# Neural-network predictions for materials that may not exist

Calculations on MoSe2 monolayer in contact with Ta2Se with ML-r2SCAN+rVV10 with HSE06 band edges (remark: this method failed a lab check) yield an E_c − E_F at the interface of 0.3 eV.
Calculations on HfS2 monolayer in contact with In(101) with ML-r2SCAN+rVV10 with HSE06 band edges (remark: this method failed a lab check) yield an E_c − E_F at the interface of 0.2 eV.
With ML-r2SCAN+rVV10 with HSE06 band edges, we obtain for SnO monolayer in contact with IrO2(110) (remark: this method failed a lab check) an E_c − E_F at the interface of 2.2 eV.
Calculations on monolayer BiOI on CoSi2(111) with ML-r2SCAN+rVV10 with HSE06 band edges (remark: this method failed a lab check) yield an E_c − E_F at the interface of 0.1 eV.
With ML-r2SCAN+rVV10 with HSE06 band edges, we obtain for GeSe monolayer in contact with Ag(110) (remark: this method failed a lab check) an E_c − E_F at the interface of 0.7 eV.
With ML-r2SCAN+rVV10 with HSE06 band edges, we obtain for MoSe2 monolayer in contact with VS2 (remark: this method failed a lab check) an E_c − E_F at the interface of 1.5 eV.
With ML-r2SCAN+rVV10 with HSE06 band edges, we obtain for monolayer WSi2N4 on Ta(111) (remark: this method failed a lab check) an E_c − E_F at the interface of 0.2 eV.
With ML-r2SCAN+rVV10 with HSE06 band edges, we obtain for GaS monolayer in contact with TaC(100) (remark: this method failed a lab check) an E_c − E_F at the interface of 0.3 eV.
Calculations on monolayer MoSSe (Se side down) on Td-MoTe2 with ML-r2SCAN+rVV10 with HSE06 band edges (remark: this method failed a lab check) yield an E_c − E_F at the interface of 1.1 eV.
With ML-r2SCAN+rVV10 with HSE06 band edges, we obtain for TiS3 monolayer in contact with TaN(110) (remark: this method failed a lab check) an E_c − E_F at the interface of 0.0 eV.
Calculations on PdSe2 monolayer in contact with Ru(10-10) with ML-r2SCAN+rVV10 with HSE06 band edges (remark: this method failed a lab check) yield an E_c − E_F at the interface of 1.2 eV.
With ML-r2SCAN+rVV10 with HSE06 band edges, we obtain for PdS2 monolayer in contact with CoSi2(111) (remark: this method failed a lab check) an E_c − E_F at the interface of 0.8 eV.
With ML-r2SCAN+rVV10 with HSE06 band edges, we obtain for α-In2Se3 monolayer (octahedral In down) in contact with Sb(0001) (remark: this method failed a lab check) an E_c − E_F at the interface of -0.4 eV.
Calculations on ZrSe2 monolayer in contact with Au(111) with ML-r2SCAN+rVV10 with HSE06 band edges (remark: this method failed a lab check) yield an E_c − E_F at the interface of 0.3 eV.
With ML-r2SCAN+rVV10 with HSE06 band edges, we obtain for MoTe2 monolayer in contact with HfSiS (remark: this method failed a lab check) an E_c − E_F at the interface of 1.0 eV.
With ML-r2SCAN+rVV10 with HSE06 band edges, we obtain for WSe2 monolayer in contact with NiSi2(110) (remark: this method failed a lab check) an E_c − E_F at the interface of 1.2 eV.
Calculations on MoSe2 monolayer in contact with Ir(111) with ML-r2SCAN+rVV10 with HSE06 band edges (remark: this method failed a lab check) yield an E_c − E_F at the interface of 0.9 eV.
Calculations on BiOCl monolayer in contact with Tl(0001) with ML-r2SCAN+rVV10 with HSE06 band edges (remark: this method failed a lab check) yield an E_c − E_F at the interface of -0.4 eV.
Calculations on monolayer GeS on ZrN(100) with ML-r2SCAN+rVV10 with HSE06 band edges (remark: this method failed a lab check) yield an E_c − E_F at the interface of 0.4 eV.
Calculations on WSSe monolayer (Se side down) in contact with PdBi2 with ML-r2SCAN+rVV10 with HSE06 band edges (remark: this method failed a lab check) yield an E_c − E_F at the interface of 0.7 eV.
With ML-r2SCAN+rVV10 with HSE06 band edges, we obtain for monolayer MoS2 on Ti2CCl2 (remark: this method failed a lab check) an E_c − E_F at the interface of 0.6 eV.
Calculations on phosphorene monolayer in contact with 1T-TaSe2 with ML-r2SCAN+rVV10 with HSE06 band edges (remark: this method failed a lab check) yield an E_c − E_F at the interface of 1.1 eV.
With ML-r2SCAN+rVV10 with HSE06 band edges, we obtain for WSSe monolayer (S side down) in contact with CoSi2(110) (remark: this method failed a lab check) an E_c − E_F at the interface of 0.6 eV.
Calculations on MoSSe monolayer (S side down) in contact with TiN(110) with ML-r2SCAN+rVV10 with HSE06 band edges (remark: this method failed a lab check) yield an E_c − E_F at the interface of 0.3 eV.